Surrogate-model predictions

Crystal; Theory; Ideal work of separation [J/m^2]
D022 NbGa3(001)/orthorhombic Pd3B(001); ML-r2SCAN+rVV10; 2.9